Compound & Space group & Case & Functional & Remark & Result \\
\hline
amorphous SiO$_2$/crystalline HfTiN$_2$ interface & - & - & ML-r2SCAN meta-GGA & a learned potential made the glass; this method failed a lab check & effective work function 3.3 eV \\
monoclinic GaIn$_2$BiS$_6$ & #11 & $\mathrm{Zn_{In}}$ defect & ML-r2SCAN+rVV10 with HSE06 band edges & further charges may be stable & transition level above valence band (0/-1) 0.5 eV \\
tetragonal Ba$_2$OF$_2$ & #137 & - & an ML model of a calculation of effective masses (r2SCAN on HSE06's structure, without spin-orbit coupling) & - & mean hole mass 6 mₑ \\
monoclinic Al$_4$PbBaO$_8$ & #14 & - & ML-r2SCAN meta-GGA & without LO-TO splitting & highest zone-center phonon frequency 942 cm⁻¹ \\